Approximate values from a learned model (not first-principles results):

Crystal	Symmetry	Case	Theory	Heat capacity at constant volume (Cv) [MJ/(m³ K)]
La2TiCo2GeS9	C2/m	at 300 K	ML-r²SCAN+rVV10	1.78
tetragonal InGaBaS4	P4/nbm	evaluated at temperature T = 300 K	ML-r²SCAN+rVV10	1.43